Predictions of a model fitted to DFT for real and hypothetical materials

PtPTe3 (P21/c) was studied in ML-r2SCAN+rVV10 (remark: without LO-TO splitting), where its highest-frequency Γ mode without LO–TO splitting equals 425 cm^-1.

Ti0.79Mg0.21O1.79 glass was studied in ML-r2SCAN+rVV10 (remark: a learned potential made the glass), where its Young's modulus of elasticity equals 124 GPa.

Within ML-r²SCAN, a (11-20)-oriented surface of Ba1 Ca2 F4 H1 Mn1 P1 (#160) is found to have a surface energy per unit area of 0.64 J/m2.

amorphous Sr59Si29Ta12 oxynitride with 20% N was studied in ML-r²SCAN (remark: a learned potential made the glass), where its formation energy per atom equals -2.77 eV per atom.